formula & space group & functional & E(VB) − E(VB−1) in the spin channel of the valence-band maximum [eV] \\
\hline
Sr2Mn(FeO3)2 & R-3m & ML-r2SCAN+U & 0.153 \\
NiHfO$_{3}$ & Cc, #9 & ML-r2SCAN+U & 0.020 \\
filled skutterudite CeRu4P12 & - & ML-r2SCAN & 0.138 \\
KMnSnBr$_{5}$ & C2/c, #15 & ML-r2SCAN+U+rVV10 & 0.223 \\
monoclinic As1 Cs1 Eu1 S3 & P2$_1$/c & ML-r2SCAN+rVV10 & 0.000 \\
C14H16CuN8S10 & P-1 & ML-r2SCAN+rVV10 & 0.140 \\
Fe$_{3}$CuRhO$_{6}$ & C2/c, #15 & ML-r2SCAN & 0.006 \\
CsNiRhSe3 & P21/m & ML-r2SCAN & 0.059 \\
K$_{3}$Ta$_{2}$MoO$_{9}$ & P$\bar{3}$m1, #164 & ML-r2SCAN & 1.097 \\
SrCaNi$_{2}$Ir$_{2}$O$_{12}$ & P1, #1 & ML-r2SCAN+U & 0.036 \\
Na$_{3}$V(PO$_{4}$)$_{2}$ & P$\bar{3}$m1, #164 & ML-r2SCAN+U & 0.089 \\
Y$_{2}$NiSiO$_{6}$ & P2$_{1}$, #4 & ML-r2SCAN+U & 0.006 \\
NiTc2O8 & C2/m & ML-r2SCAN+U & 0.046 \\
In$_{2}$NiPu$_{3}$O$_{12}$ & C2/m, #12 & ML-r2SCAN & 0.169 \\
Cs2U2VSe6 & C2/m & ML-r2SCAN+rVV10 & 0.046 \\
Rb$_{2}$InU$_{2}$O$_{7}$ & Cmcm, #63 & ML-r2SCAN+U & 0.002 \\